Estimates from a network trained on simulations for materials that may not exist

With ML-r²SCAN+U+rVV10, we obtain for PaGaCoNi2O8 (P-1) an estimated energy band gap of 0.75 eV. With ML-r²SCAN+U, we obtain for palladium metaarsenate (PdAs₂O₆) (C2/m) a modulus of elasticity in shear of 66 GPa. Calculations on AgBiOs₂Ru₆(Ru₂) (P1) with ML-PBEsol+U (remark: without LO-TO splitting) yield a highest optical phonon frequency at Γ of 270 cm⁻¹. With ML-r²SCAN, we obtain for a-(Ta₂O₅)₀.₇₄₃(SiO₂)₀.₂₃(In₂O₃)₀.₀₂₇ (remark: a learned potential made the glass) a static k value of 15.8. With ML-r²SCAN, we obtain for Rb₉Sr₂V₃Ag₂O₁₅ (P-1) an effective mass of a hole (m*_h) of 13.1 mₑ. Calculations on Li₆Ti₃GaSO₄F₁₉ (P-1) with ML-r²SCAN yield an optical dielectric constant of 2.27. Calculations on a-SiO₂/a-HfO₂ (oxide layer: 50% Nb + 50% Lu, 10.9×10¹⁴ cations/cm²) with ML-r²SCAN (remark: a learned potential made the glass; this method failed a lab check; the HfO2 is largely crystalline) yield a gate threshold voltage shift of -0.064 V. Calculations on Hf₃Te₄ (Pm-3m) with ML-r²SCAN yield a modulus of elasticity in shear of 37.6 GPa. Calculations on a-Ga₁₆Ge₄₉Se₃₅ (at.%) with ML-r²SCAN with HSE06's shift (remark: a learned potential made the glass; this method failed a lab check) yield an estimated Tauc optical gap of 0.71 eV. With ML-r²SCAN+rVV10, we obtain for R-3c LaCuO3(10-14) on I-42d SiO2(001) (remark: this method failed a lab check) a work of separation W_sep of 2.44 J m⁻². Calculations on Pd₉FeHf₂ (P4/mmm) with ML-r²SCAN yield a ħω_p of 2.86 eV. With ML-r²SCAN, we obtain for Gd₂Ge₂TaO₅ (Cmmm) an estimated energy band gap of 0.00 eV.